Surrogate-model predictions

With ML-r2SCAN+rVV10, we obtain for Y3Ge5(010) [Fdd2] grown on ZrPtGe(100) [Pnma] a work per unit area to separate the interface into two free surfaces of 2.57 J m-2. Calculations on ScAl3(110) [Pm-3m] grown on CuAl2(211) [I4/mcm] with ML-r2SCAN+rVV10 yield a work per unit area to separate the interface into two free surfaces of 2.52 J m-2. Calculations on I41/amd YSi2(001) on R-3m Sr2NBr(0001) with ML-r2SCAN+rVV10 (remark: this method failed a lab check: work of separation) yield a work per unit area to separate the interface into two free surfaces of 0.31 J m-2. With ML-r2SCAN+rVV10, we obtain for Y2C3(100) [I-43d] grown on BaCu2O2(001) [I4_1/amd] (remark: this method failed a lab check: work of separation) a work per unit area to separate the interface into two free surfaces of 2.03 J m-2. Calculations on ThTe(100) [Pm-3m] grown on V3Sn(100) [Pm-3n] with ML-r2SCAN+rVV10 yield a work per unit area to separate the interface into two free surfaces of 3.31 J m-2. With ML-r2SCAN+rVV10, we obtain for Fd-3m ZrMo2(110) on Fd-3m LaMg2(110) a work per unit area to separate the interface into two free surfaces of 2.81 J m-2. With ML-r2SCAN+rVV10, we obtain for HfH2(101) [I4/mmm] grown on Zr3GeO8(001) [I-42m] (remark: this method failed a lab check: work of separation) a work per unit area to separate the interface into two free surfaces of 1.73 J m-2. With ML-r2SCAN+rVV10, we obtain for PtTe2(0001) [P-3m1] grown on Cu3Ge(001) [Pmmn] a work per unit area to separate the interface into two free surfaces of 1.05 J m-2. Calculations on BaCu2O2(001) [I4_1/amd] grown on LaYO3(100) [Pnma] with ML-r2SCAN+rVV10 yield a work per unit area to separate the interface into two free surfaces of 1.14 J m-2. With ML-r2SCAN+rVV10, we obtain for Nb5Ge3(110) [I4/mcm] grown on KTaO3(110) [Pm-3m] (remark: this method failed a lab check: work of separation) a work per unit area to separate the interface into two free surfaces of 1.68 J m-2. Calculations on a film of In(101) on Zr-terminated SrZrO3(101) with ML-r2SCAN+rVV10 (remark: this method failed a lab check: a work of adhesion's change between two substrates) yield a reversible work per unit area to separate the interface into two free surfaces of 0.72 J m-2. With ML-r2SCAN+rVV10, we obtain for Pm-3m SmRh(110) on P3121 GaPO4(0001) (remark: this method failed a lab check: work of separation) a work per unit area to separate the interface into two free surfaces of 2.82 J m-2.